Estimates, from a fitted model

ML-estimated Debye characteristic temperature [K]
LaCu0.4Te1.9Se0.1 210
TmCuP2 310
Dy0.96Y0.04 180
BaCo1.94Sb0.06Al9 460
Mo4Ga20.6S0.4 260
Ga2TaP2 350
AlNi2Ca2 340
SrSn3Au 180